* rhombohedral Lu6TeO12 (R-3), (0001)-oriented surface: ML-r2SCAN+rVV10 ionization potential 6.3 eV
* In3VF6 (Pnnm), (001) surface: ML-r2SCAN+U+rVV10 ionization potential 5.0 eV
* monoclinic RuCoNdSrO6 (P21), (100)-oriented surface: ML-r²SCAN (remark: 4f levels left out) ionization potential 4.7 eV
* orthorhombic BaP4S2 (Pnma), (101)-oriented surface: ML-r2SCAN+rVV10 ionization potential 4.9 eV